Provenance: each value below was estimated by a machine-learned model emulating the named method, and none was calculated or measured. Some random noise has been added.

In ML-HSE06, the defect-pair binding energy (all species neutral, positive for attraction) associated with HfSiO4 containing substitutional W on the Hf site and the Hf vacancy as nearest neighbours is about 4.2 eV.
Evaluating the pairwise binding energy for H substituting for O adjacent to substitutional Li on the Be site in wurtzite BeO (remark: all defects neutral) with ML-HSE06 gives about 2.0 eV.
For C substituting for O adjacent to P occupying one O site in HfO2 (Pca21), ML-HSE06 gives the association energy (energy released on pairing, with all species neutral) as 2.2 eV.
The ML-HSE06 result for the binding energy (drop in energy from two distant neutral defects to one neutral pair) of a single Zr atom replacing Si immediately neighbouring a vacancy left by a missing O atom in hafnon, HfSiO4 is about 0.9 eV.
Here the binding energy for the Au interstitial captured by the S monovacancy in ZnS (remark: all defects neutral) is given by ML-HSE06 as about 4.9 eV.
Checked the ML-HSE06 defect-pair binding energy (all species neutral, positive for attraction) for a single Ni interstitial directly beside the F_O substitutional defect in HfO2 (P21/c) and got -0.37 eV.
If ML-HSE06 is used for interstitial Hf adjacent to interstitial Ag in wurtzite AlN, the resulting neutral binding energy (referenced to the two isolated neutral defects, positive if pairing is favoured) is 1.0 eV.
[ML-HSE06] The complex binding energy (sum of the two neutral formation energies minus that of the neutral pair) for a pair of adjacent defects in θ-Al2O3 comprising the S_O substitutional defect and N substituting for O is about 0.73 eV.
With the ML-HSE06 functional, the pair binding energy for an extra Cr atom between lattice sites with Cl substituting for C as its nearest neighbour in 3C-SiC (remark: all defects neutral) works out to 1.57 eV.
